Machine-learning estimates, not calculations

monoclinic ZrO2, Sb atom occupying a Zr site next to W on the Zr site
functional: ML-estimated HSE06
remark: shallow levels aren't counted
thermodynamic charge transition level (0/-1) from the valence band: 3.79 eV

wurtzite GaN, Ca on Ga's site next to interstitial Cu
functional: estimated HSE06
neutral binding energy: 3.6 eV

monoclinic HfO2 in P21/c, Mn occupying one Hf site and the Mg-on-Hf substitution on neighbouring sites
functional: ML-estimated HSE06
remark: shallow levels aren't counted
-3/-4 charge-state transition energy above the VBM: 3.43 eV

α-quartz SiO2, Cu atom at an interstitial site beside a Se atom occupying an O site
functional: ML-predicted HSE06
binding energy (positive if they attract) (between neutral defects): 0.7 eV

Cu2O, Ge interstitial in the 0 charge state, cuprite
functional: estimated HSE06
migration barrier: 0.55 eV

bixbyite In2O3 in Ia-3, C_O-Lu_In pair
functional: ML-predicted HSE06
E_B (neutral): -0.19 eV

zinc-blende CdTe in F-43m, complex of an As_Cd substitution and bromine at a tellurium site
functional: ML-predicted HSE06
binding energy (Fermi level at mid-gap): 0.08 eV

C in Fd-3m, nearest-neighbor pair of Ge substituting for C and substitutional Ag on the C sublattice
functional: estimated HSE06
binding energy (positive if they attract) (Fermi level at the conduction band's bottom): -1.25 eV

θ-Al2O3, vacancy-mediated Fe_Al (V_Al partner), q = -2
functional: ML-predicted HSE06
energy barrier for diffusion (excluding formation): 2.83 eV

ZnO, Si_Zn–V_Zn pair in the -2 charge state, wurtzite
functional: ML-estimated HSE06
rate-limiting migration barrier: 2.12 eV

bixbyite Y2O3, +2 state of the Hf interstitial
functional: estimated r2SCAN
migration barrier: 2.01 eV

β-Si3N4 in P63/m, complex of Ba on the Si site and P at a Si site
functional: ML-HSE06
remark: shallow levels aren't counted
distance of the +2/+1 level below the conduction band: 5.56 eV

wurtzite AlN, arsenic in place of one nitrogen atom paired with an extra, interstitial lithium atom
functional: estimated HSE06
binding energy (positive if they attract) (between neutral defects): 0.28 eV

beta-SiC, Ge substituting for Si adjacent to the C monovacancy
functional: ML-estimated HSE06
remark: shallow levels aren't counted
E(+2/+1) − E_VBM: 1.7 eV

YOF, interstitially diffusing Cr with charge 0, rhombohedral
functional: ML-r2SCAN
diffusion barrier: 1.79 eV

rock-salt TiC, Au_Ti–V_Ti complex
functional: surrogate r2SCAN
energy barrier for diffusion (excluding formation): 5.13 eV

2H-MoS2 in P63/mmc, B_Mo-Nb_Mo complex
functional: surrogate HSE06
binding energy (attraction positive) for B_Mo(0) + Nb_Mo(-1) → B_Mo–Nb_Mo(-1): 0.14 eV

Si in Fd-3m, Re interstitial in the -1 charge state, diamond-cubic
functional: ML-estimated HSE06
diffusion barrier: 1.5 eV

zinc-blende AlAs in F-43m, Cl substituting for As paired with a Si atom occupying an Al site
functional: ML-estimated HSE06
remark: shallow levels aren't counted
0/-1 ionization level above the VBM: 1.9 eV

zinc-blende GaP, substitutional Y on the Ga site with a vacancy on the Ga sublattice as its nearest neighbour
functional: estimated HSE06
remark: shallow levels aren't counted
transition level above valence band (0/-1): 0.51 eV

alpha-quartz GeO2, one Ca atom in place of a host Ge atom as a nearest neighbour of Cl on the O sublattice
functional: estimated HSE06
remark: shallow levels aren't counted
transition level above valence band (0/-1): 2.15 eV

bulk hexagonal BN, Be_B-Na_B complex
functional: ML-estimated HSE06
energy gain upon Be_B(0) + Na_B(0) → Be_B–Na_B(0): 1.75 eV

rhombohedral LAO, interstitial vanadium diffusion, +2 charge state
functional: surrogate r2SCAN
migration barrier: 1.95 eV

MgO, +1 state of substitutional Cl on the O sublattice diffusing with a O vacancy, rock-salt
functional: estimated r2SCAN
long-range migration barrier: 4.78 eV

Cu in Fm-3m, Be migration by the vacancy mechanism, fcc, on Cu's site, paired with a vacancy of Cu
functional: surrogate r2SCAN
migration barrier: 0.74 eV

YF3, +5 state of Nb_int, orthorhombic
functional: surrogate r2SCAN
kinetic barrier to long-range diffusion: 2.34 eV

Hf0.5Zr0.5O2 in hafnia's polar orthorhombic form, with Hf and Zr in alternate (001) planes, Fe_i interstitial next to an extra, interstitial potassium atom
functional: surrogate HSE06
remark: shallow levels aren't counted
ε(-1/-3) above the valence band maximum: 5.52 eV

β-Ga2O3, As_O-C_Ga pair
functional: ML-HSE06
energy released by the reaction As_O(-1) + C_Ga(+1) → As_O–C_Ga(0): 2.23 eV

hexagonal La2O3, I_O-Re_La complex
functional: surrogate HSE06
equilibrium binding energy at mid-gap: 0.65 eV

zinc-blende GaSb, Pd on interstitial sites in the +1 charge state
functional: ML-HSE06
migration barrier: 0.26 eV

SnO in P4/nmm, interstitial silicon diffusion, tetragonal, charge 0
functional: ML-estimated r2SCAN
migration energy: 0.81 eV